A fitted model's guesses for materials that may not exist (not calculations).

Formula & Theory & Remark & Work of separation [J/m²] \\
\hline
Sn(100)/SnWO₄(110) junction & ML-r²SCAN+rVV10 & this method failed a lab check & 0.44 \\
P4/nmm BiOF(001) on P4/nmm Ba2OTe(001) & ML-r²SCAN+rVV10 & this method failed a lab check & 0.43 \\
GdVO₄(110)/TiN(100) junction & ML-r²SCAN+rVV10 & this method failed a lab check & 1.28 \\
cubic CdSe(110)/SnO₂(100) junction, coincidence cell 2 & ML-r²SCAN+rVV10 & this method failed a lab check & 0.60 \\
CoO(100)/cubic C(111) junction & ML-r²SCAN+rVV10 & this method failed a lab check & 3.57 \\
TiN(100)/Nb₂O₅(001) junction & ML-r²SCAN+rVV10 & this method failed a lab check & 1.35 \\
Im-3 IrAs3(110) on R-3c TeO3(11-20), fit 2 & ML-r²SCAN+rVV10 & this method failed a lab check & 2.43 \\
BaAg₅(10-10)/PbS(111) junction & ML-r²SCAN+rVV10 & this method failed a lab check & 1.19 \\